Estimates, from a fitted model

For each compound: ML-estimated Debye characteristic temperature [K]; ML-estimated formation enthalpy [eV/at.]; ML-estimated bulk modulus [gigapascals]
AlLiNTi₃ is 548 -0.9 134
Ca₉Cu₆O₃₀Te₅ is 463 -2.1 126
Ba₀.₈₅Mg₉As₃Ir₄ is 276 -0.59 84
CCeCo is 321 -0.42 135
AgHf is 259 -0.13 125
Cs₂I₇RbW is 95.1 -1.0 10.6
Ti₀.₈₉Hf₀.₁₁B₂ is 1086 -1.1 251
CaAg2HfSe4 is 179 -1.1 48.4